# Estimates from a network trained on simulations for real and hypothetical materials (not first-principles results)

ML-r2SCAN meta-GGA run on Hf2TaP (#194), neutral Va_{Ta}, in the tantalum-rich limit finished: E_form = 2.9 eV
ML-r2SCAN meta-GGA run on PrPdGa3 (#119), neutral Va_{Ga}, in the gallium-rich limit finished: E_form = 1.4 eV
ML-r2SCAN+U run on HgPbO3 (R-3c), neutral O vacancy, O-rich finished: E_form = 1.0 eV
ML-r2SCAN meta-GGA run on Bi2ZnAlO5 (#46), neutral Va_{O}, in the oxygen-rich limit finished: E_form = 3.3 eV
ML-r2SCAN+rVV10 run on SnTaS4 (#156), neutral Va_{S}, in the sulfur-rich limit finished: E_form = 1.4 eV
ML-HSE06 hybrid DFT run on lanthanum aluminium oxide (#62), neutral Va_{O}, in the oxygen-rich limit finished: E_form = 6.6 eV
ML-r2SCAN+rVV10 run on CsBaTbCl4F2 (#163), neutral Va_{Cs}, in the cesium-rich limit finished: E_form = 6.7 eV
ML-r2SCAN+rVV10 run on RbLa2CuTeSe3 (#63), neutral Va_{Te}, in the tellurium-rich limit finished: E_form = 4.2 eV
ML-r2SCAN+rVV10 run on Mg3BeTe4 (#215), neutral Va_{Mg}, in the magnesium-rich limit finished: E_form = 4.1 eV
ML-r2SCAN meta-GGA run on ThZr2Fe8Co11 (#123), neutral Va_{Th}, in the thorium-rich limit finished: E_form = 2.9 eV
ML-r2SCAN meta-GGA run on YFe3C3 (P63/mmc), neutral C vacancy, C-rich finished: E_form = 0.5 eV
ML-r2SCAN+rVV10 run on NbPdIn (P-3m1), neutral Nb vacancy, Nb-rich finished: E_form = 1.5 eV
ML-DFT (PBEsol) run on Mn2AlN (#194), neutral Va_{Al}, in the aluminum-rich limit finished: E_form = 2.1 eV
ML-r2SCAN meta-GGA run on Ba3Nb2S8 (#166), neutral Va_{Nb}, in the niobium-rich limit finished: E_form = 5.9 eV
ML-r2SCAN meta-GGA run on Os3AlC (#166), neutral Va_{C}, in the carbon-rich limit finished: E_form = 0.2 eV
ML-r2SCAN meta-GGA run on YIrCu (#74), neutral Va_{Cu}, in the copper-rich limit finished: E_form = 1.4 eV